Learned estimates of DFT results for real and hypothetical materials:

a-As20Sb22Si13S41Te4 / ML-r²SCAN+D3 (remark: a learned potential made the glass) / formation energy -0.25 eV/atom
AgMg2TlS4 (C2) / ML-r2SCAN / mean lattice thermal conductivity with one isotope of each element at 300 K by the Boltzmann equation in r2SCAN 1.67 W/(m K)